# Learned estimates of DFT results for real and hypothetical materials (not simulated directly)

| formula | symmetry | theory | remark | result |
|---|---|---|---|---|
| scheelite-structured PbWO₄(001) with a Cu(111) overlayer | - | ML-r2SCAN+rVV10 with HSE06 band edges | - | n-type Schottky barrier height 1.38 eV |
| bilayer MnOTe2 | - | ML-r2SCAN+rVV10 | this method failed a lab check | ideal work of separation 0.395 J m-2 |
| a-SiO₂/(Be,Eu)O_x/a-HfO₂ (Be:Eu = 50:50 in the interlayer) | - | ML-r2SCAN | a learned potential made the glass; this method failed a lab check; the HfO2 is largely crystalline | V_th shift -0.238 V |
| CaYCo | Cmcm | ML-r2SCAN | - | K_0 32.0 GPa |